Estimated by a model fitted to DFT

According to surrogate r²SCAN+rVV10, monoclinic ZrTe₃ (101̄) on top of palmierite-type Ba₃V₂O₈ (011̄2) (remark: this method failed a lab check: work of separation) has a work of separation of 0.7 J/m².